Machine-learning estimates, not calculations

## ZnCr2O4(100) [Fd-3m] with a SrSnO3(010) [Pnma] overlayer
ML-predicted r2SCAN+rVV10 results
work of separation: 2.4 J/m^2

## Al(111) [Fm-3m] with a Nb2Se(001) [C2/m] overlayer
ML-predicted r2SCAN+rVV10 results
work of separation: 1.1 J/m^2

## I41/amd ScVO4(100) on P-3m1 Pr2O3(01-11)
ML-predicted r2SCAN+rVV10 results
work of separation: 1.3 J/m^2

## TiIr3(110) [Pm-3m] with a Pt3Ge(211) [I4/mcm] overlayer
ML-predicted r2SCAN+rVV10 results
work of separation: 4.7 J/m^2